Pb<sub>2</sub>CuO<sub>2</sub>Br<sub>2</sub> (C2/m), calculated at 300 K; ML-r2SCAN+rVV10; isotope-pure lattice thermal conductivity (LTC) 2.04 W/(m K)
Ca<sub>2</sub>GeS<sub>4</sub> (I4/m), temperature: 300; ML-r²SCAN; direction-averaged phonon thermal conductivity of the isotopically pure crystal at 300 K from the Boltzmann transport equation with r2SCAN 1.49 W/(m K)
Rb2ZnZrTe4 (C2/m), at 300 K; ML-r2SCAN+rVV10; isotope-pure lattice thermal conductivity (LTC) 0.80 W/(m K)
Sc3SnS6 (R-3), temperature: 300; ML-r2SCAN+rVV10; direction-averaged phonon thermal conductivity of the isotopically pure crystal at 300 K from the Boltzmann transport equation with r2SCAN 3.5 W/(m K)
Rb<sub>2</sub>LaPuTe<sub>4</sub> (P2/m), temperature: 300; ML-r²SCAN; direction-averaged phonon thermal conductivity of the isotopically pure crystal at 300 K from the Boltzmann transport equation with r2SCAN 1.67 W/(m K)
MgFeCsO<sub>6</sub> (P-31c), calculated at 300 K; ML-r2SCAN+U; isotope-pure lattice thermal conductivity (LTC) 3.9 W/(m K)
PtSeO (P3m1); ML-r2SCAN+D4; direction-averaged phonon thermal conductivity of the isotopically pure crystal at 300 K from the Boltzmann transport equation with r2SCAN 58 W/(m K)
Sr<sub>6</sub>P<sub>3</sub>N (R-3), calculated at 300 K; ML-r2SCAN+rVV10; isotope-pure lattice thermal conductivity (LTC) 2.56 W/(m K)
Ca<sub>4</sub>Zn<sub>6</sub>PtSe<sub>2</sub>S<sub>10</sub> (P-1), temperature: 300; ML-r2SCAN+rVV10; direction-averaged phonon thermal conductivity of the isotopically pure crystal at 300 K from the Boltzmann transport equation with r2SCAN 1.53 W/(m K)
BeP<sub>2</sub> (beryllium diphosphide) (I4<sub>1</sub>22), calculated at 300 K; ML-r²SCAN; isotope-pure lattice thermal conductivity (LTC) 35 W/(m K)
Li<sub>2</sub>Cu<sub>2</sub>O<sub>3</sub> (P2<sub>1</sub>/m), calculated at 300 K; ML-r2SCAN+rVV10; isotope-pure lattice thermal conductivity (LTC) 8.9 W/(m K)
SrB<sub>2</sub>(P<sub>2</sub>O<sub>7</sub>)<sub>2</sub> (P-4m2), calculated at 300 K; ML-r2SCAN+U; isotope-pure lattice thermal conductivity (LTC) 3.4 W/(m K)
Bi2NiSiO6 (P21/c), at 300 K; ML-r2SCAN+U; isotope-pure lattice thermal conductivity (LTC) 2.41 W/(m K)
CaGdAgSe<sub>3</sub> (Cmcm), calculated at 300 K; ML-r2SCAN+rVV10; isotope-pure lattice thermal conductivity (LTC) 1.15 W/(m K)
NaBO<sub>2</sub> (sodium metaborate) (Pna2<sub>1</sub>), temperature: 300; ML-r²SCAN; direction-averaged phonon thermal conductivity of the isotopically pure crystal at 300 K from the Boltzmann transport equation with r2SCAN 9.6 W/(m K)
Cu<sub>3</sub>HgZn<sub>2</sub>GaSiTe<sub>8</sub> (P-4), temperature: 300; ML-r²SCAN; direction-averaged phonon thermal conductivity of the isotopically pure crystal at 300 K from the Boltzmann transport equation with r2SCAN 3.06 W/(m K)
CdGa<sub>2</sub>GeN<sub>4</sub> (I-4), temperature: 300; ML-r²SCAN; direction-averaged phonon thermal conductivity of the isotopically pure crystal at 300 K from the Boltzmann transport equation with r2SCAN 49 W/(m K)
LiCuP<sub>2</sub>S<sub>6</sub> (P4<sub>2</sub>/m); ML-r2SCAN+rVV10; direction-averaged phonon thermal conductivity of the isotopically pure crystal at 300 K from the Boltzmann transport equation with r2SCAN 1.34 W/(m K)
BaEu<sub>2</sub>(PO<sub>4</sub>)<sub>2</sub> (P-42m); ML-r²SCAN; direction-averaged phonon thermal conductivity of the isotopically pure crystal at 300 K from the Boltzmann transport equation with r2SCAN 1.48 W/(m K)
Sr<sub>2</sub>TlAlS<sub>5</sub> (Cmc2<sub>1</sub>), calculated at 300 K; ML-r²SCAN; isotope-pure lattice thermal conductivity (LTC) 1.01 W/(m K)
Na<sub>2</sub>ScPuO<sub>6</sub> (R-3), calculated at 300 K; ML-r2SCAN+U; isotope-pure lattice thermal conductivity (LTC) 3.09 W/(m K)
SnAsO<sub>3</sub>H (P2<sub>1</sub>/c), calculated at 300 K; ML-r2SCAN+rVV10; isotope-pure lattice thermal conductivity (LTC) 2.18 W/(m K)
PdW18S35 (P3m1), at 300 K; ML-r²SCAN; isotope-pure lattice thermal conductivity (LTC) 38 W/(m K)
Ca<sub>2</sub>FeNbO<sub>6</sub> (R3), calculated at 300 K; ML-r2SCAN+U; isotope-pure lattice thermal conductivity (LTC) 4.5 W/(m K)